Task: estimate the ML-DFT (r2SCAN) result for PdTlKO₃ in C2/m.
Answer: Debye temperature 265 K

Q: What does ML-DFT (r2SCAN) give for PtRuNiTi in Pmmm?
A: The lead of parallel spins over the best other order is 10 meV per magnetic atom.

Q: What does ML-DFT (r2SCAN) give for NbVWRu in Pm-3m?
A: The interband ε2 (1 eV) is 66.

Q: What does ML-r2SCAN+U give for HMnFeO₄ in P3₁21?
A: The largest atomic moment is 3.87 μB.

Q: What does ML-DFT (r2SCAN) give for Al₃AgPtCoZr₃ in P1?
A: The Young's modulus is 175 GPa.

Q: What does ML-r2SCAN+U shifted to the HSE06 gap give for Al₃FeCa₄O₁₀ in P2₁/c?
A: The refractive index at long wavelengths is 1.79.

Task: estimate the ML-DFT (r2SCAN) result for Pt₄Ba₃As₄ in Immm.
Answer: reflectance (650 nm) 44.7 %

Q: What does ML-DFT (r2SCAN) give for Ti₅Ge₃ in I4/mcm?
A: The vibrational free energy (50 K) is 38.2 meV/atom.